Approximate values: calculated results with some random noise added.

Question: For the silicon-magnesium pair (Si_Zr–Mg_Zr) in monoclinic ZrO2 (P21/c) (remark: some electrons of Mg_Zr–Si_Zr(-3) may be the host's own), what is the (-3/-2) defect level above the top of the valence band in approximate HSE06? Answer: 4.85 eV.
Within approximate PBE0, the (-6/-5) defect level above the top of the valence band for the tantalum-lanthanum pair (Ta_Hf–La_Hf) in HfO2 (Pca21) (remark: some electrons of La_Hf–Ta_Hf(-5) may be the host's own; La_Hf–Ta_Hf(-5) may not be converged; some electrons of La_Hf–Ta_Hf(-6) may be the host's own; La_Hf–Ta_Hf(-6) may not be converged) comes to about 6.17 eV.
We report the approximate r2SCAN (0/+1) defect level above the top of the valence band for the copper-aluminum pair (Cu_i–Al_Si) in α-quartz SiO2 (P3221) as 1.60 eV.
Property: (0/+1) defect level above the top of the valence band; system: the vacancy-scandium pair (V_O–Sc_Zr) in monoclinic ZrO2; approximate PBE0 value: 4.43 eV.
We consider the indium-indium pair (In_Hf–In_Hf) in monoclinic HfO2 (P21/c), for which the approximate PBE0 (-2/0) defect level above the top of the valence band is about 1.2 eV.
Q: What is the approximate PBE0 (-2/0) defect level above the top of the valence band for the vacancy-sulfur pair (V_N–S_N) in cubic BN (remark: S_N–v_N(0) can rearrange into a lower defect; S_N–v_N(-2) can rearrange into a lower defect; S_N–v_N(-2) has rearranged away from the named sites; S_N–v_N can rearrange into a lower defect)? A: about 5.00 eV.
Note on the tungsten-tin pair (W_In–Sn_Ga) in InGaZnO4 (P2/m, an ordered alloy) (remark: Sn_Ga–W_In(+3) can rearrange into a lower defect; Sn_Ga–W_In(+2) can rearrange into a lower defect): (+2/+3) defect level above the top of the valence band with approximate HSE06 is 2.8 eV.
Method: approximate HSE06; property: (+1/+2) defect level above the top of the valence band; structure: the nitrogen-yttrium pair (N_i–Y_Al) in wurtzite AlN (P63mc); value: about 0.5 eV.
[approximate HSE06] The (+3/+5) defect level above the top of the valence band for the scandium-sulfur pair (Sc_Hf–S_O) in monoclinic HfO2 (P21/c) (remark: S_O–Sc_Hf(+5) may not be converged; a level of S_O–Sc_Hf may be missing) is about 1.22 eV.
For Ga on Hf's site next to Ti on Hf's site in HfZrO4 (Pc, an ordered alloy) (remark: the host may rearrange around Ga_Hf–Ti_Hf(+1)), we find the approximate PBE0 (0/+1) defect level above the top of the valence band to be 0.8 eV.
With the approximate PBE0 functional, the (+3/+5) defect level above the top of the valence band for the carbon-boron pair (C_N–B_Al) in wurtzite AlN (remark: B_Al–C_N(+5) has rearranged away from the named sites; B_Al–C_N(+5) may not be converged; B_Al–C_N(+3) has rearranged away from the named sites) works out to 0.91 eV.
Approximate PBE0 | the vacancy-boron pair (V_N–B_N) in h-BN (remark: B_N–v_N(-1) has rearranged away from the named sites; B_N–v_N(-2) has rearranged away from the named sites) | (-2/-1) defect level above the top of the valence band | about 5.30 eV
For Ti on Mo's site next to a vacancy of S in 2H-MoS2 (P63/mmc), the acceptor ionization energy (-1/0) at the approximate HSE06 level of theory is about 0.10 eV.
We consider the titanium-sulfur pair (Ti_Ga–S_O) in beta-Ga2O3, for which the approximate PBE0 (+1/+3) defect level above the top of the valence band is about 1.1 eV.
The (-3/-1) defect level above the top of the valence band that approximate HSE06 assigns to the hydrogen-calcium pair (H_i–Ca_Zr) in monoclinic ZrO2 (P21/c) is about 4.53 eV.
